Surrogate-model predictions

When a nearest-neighbor pair of an extra, interstitial Si atom and interstitial Cu in diamond cubic Si is calculated with ML-HSE06 (remark: shallow levels aren't counted), the thermodynamic charge transition level (+2/+1) from the valence band is 0.12 eV. When interstitial manganese beside carbon substituting for aluminum in α-Al2O3 is calculated with ML-estimated HSE06 (remark: shallow levels aren't counted), the transition level for -1/-2 relative to the VBM is 5.7 eV. We ran ML-HSE06 on Cd substituting for Al immediately neighbouring the Zn_Al substitutional defect in w-AlN (remark: shallow levels aren't counted) and found that its energy of the 0/-1 transition above the valence band top is 0.83 eV. We ran estimated HSE06 on the 1NN complex of S substituting for N with a single Cl interstitial in wurtzite GaN (remark: shallow levels aren't counted) and found that its thermodynamic +2/+1 level above the valence band is 1.82 eV.